Neural-network predictions for real and hypothetical materials (not first-principles results):

When ScVPd6 [P4/mmm] is calculated with ML-r2SCAN, the shear modulus of elasticity is 76 GPa.

We ran ML-r2SCAN+U on NiAl2O4 [Cm] (remark: without LO-TO splitting) and found that its top zone-centre optical mode is 794 1/cm.